Rough figures, taken from calculations and perturbed at random

According to approximate HSE06, phosphorus replacing a silicon atom in beta-Si3N4 (remark: some electrons of P_Si(-3) may be the host's own) has a thermodynamic charge transition level (-1/-3) from the valence band of 5.16 eV.